# ML estimates for materials that may not exist (not simulated directly)

formula; symmetry; case; method; remark; result
a-SiO2/a-HfO2 (oxide layer: 75% Mo + 25% Lu); -; -; ML-r²SCAN; "a learned potential made the glass; this method failed a lab check; the HfO2 is largely crystalline"; ΔVth -0.166 V
Gd5CoTe4; I4/m; -; ML-r2SCAN+rVV10; -; E_form -1.28 eV per atom
MgK2GeF8; I-42m, tetragonal; -; ML-r²SCAN; -; B0 44.6 GPa
In0.1875Al0.8125N/Al0.125Ga0.875N on Al0.0625Ga0.9375N(0001); -; -; ML-HSE06+SOC; this method failed a lab check; hole barrier from In0.1875Al0.8125N into Al0.125Ga0.875N -0.22 eV
YNi on F-terminated diamond(111); -; -; ML-r2SCAN with HSE06 band edges; this method failed a lab check; n-type Schottky barrier height 0.57 eV
MgNi2O3; P-3m1; -; ML-r²SCAN; -; effective mass of electrons 2.45 m_e
SrPtGeSi2; Ima2, orthorhombic; -; ML-r²SCAN; -; Drude plasma energy ħΩ_p 4.30 eV
(10-11) Zn4Ta2O9 surface; P-3c1, trigonal; -; ML-r2SCAN+D4; -; ionization potential 6.75 eV
Na6Cd3Si3Se8S4; I-42m, tetragonal; -; ML-HSE; -; estimated band gap 2.99 eV
Zr3Ti3Ge2P; P-62m; -; ML-r²SCAN; -; E_form -0.97 eV per atom
Ge6Sb8Se74S12 glass (at.%); -; -; ML-r2SCAN+D3; a learned potential made the glass; estimated band gap excluding tail states 1.50 eV
Ga11Si7Te11S71 glass (at.%); -; -; ML-r2SCAN+D3; a learned potential made the glass; energy of formation (E_form) -0.24 eV per atom
LaPd3 (110) grown on RuAl (110), lattice match 2; -; -; ML-r2SCAN+rVV10; this method failed a lab check; work of separation W_sep 3.59 J/m²
Ir2Si (001) grown on Ti2InN (0001); -; -; ML-r2SCAN+rVV10; this method failed a lab check; work of separation W_sep 5.49 J/m²
LiTa4TlC42S8; P3; -; ML-GGA-PBEsol; -; E_form -0.22 eV per atom
Ta (elemental tantalum); P63/mmc, hexagonal; dilute Sr dopant; ML-r²SCAN; -; ΔH_sol (elemental solute reference) 4.23 eV
YRh/Si (001) interface; -; -; ML-r2SCAN with HSE06 band edges; this method failed a lab check; n-type Schottky barrier height 0.25 eV
Ga23Ge32Se45 glass (at.%); -; -; ML-r²SCAN; a learned potential made the glass; static k value 17.0
junction between Al0.75Ga0.25As0.6875Sb0.3125 and GaAs on a (001) GaAs substrate; -; -; ML-HSE06+SOC; this method failed a lab check; electron barrier from Al0.75Ga0.25As0.6875Sb0.3125 into GaAs -0.16 eV
largely disordered TiTl on amorphous HfSiO4; -; -; ML-r²SCAN; a learned potential made the glass; unrelaxed Wad 1.24 J/m²
Ba4Ca4AgAu3; I4mm; -; ML-r²SCAN; -; estimated band gap 0.00 eV
Ir (111) on top of YVO4 (110); -; -; ML-r2SCAN+rVV10 with HSE06 band edges; -; n-type Schottky barrier height 0.72 eV
MgMnZnF6; P42nm; at 300 K; ML-r2SCAN+U; -; lattice thermal conductivity without isotope scattering 6.6 W/m-K
Pnma LaAsTe(100) on C2/c SrAl4O7(100); -; -; ML-r2SCAN+rVV10 with HSE06 band edges; -; hole barrier from LaAsTe into SrAl4O7 4.28 eV
RbDyS2 (0001) with a MgPd (110) overlayer; -; -; ML-r2SCAN+rVV10 with HSE06 band edges; "this method failed a lab check; 4f levels left out"; n-type Schottky barrier height 2.92 eV
Cs2Na2Gd2S7; P63/mmc, hexagonal; -; ML-HSE; -; estimated band gap 2.14 eV
(311) CaV2O4 surface; Fd-3m, cubic; -; ML-r²SCAN; -; specific surface energy 1.25 J/m²
CsSe3S3; P-1; -; ML-r2SCAN+rVV10; -; B0 12.5 GPa
TiRe (110) grown on AlN (11-20); -; -; ML-r2SCAN+rVV10; this method failed a lab check; work of separation W_sep 2.82 J/m²
RuSi (110) with a Th (100) overlayer; -; -; ML-r2SCAN+rVV10 with HSE06 band edges; this method failed a lab check; n-type Schottky barrier height 0.42 eV
junction between β-Al0.25In0.5Ga1.25O3 and β-Al0.5In0.5GaO3 on a (010) β-InGaO3 substrate; -; -; an ML model of a dielectric-dependent hybrid+SOC; this method failed a lab check; hole barrier from β-Al0.25In0.5Ga1.25O3 into β-Al0.5In0.5GaO3 -0.07 eV
K3PaV2O9; C2; -; ML-r2SCAN+U; -; estimated band gap 3.32 eV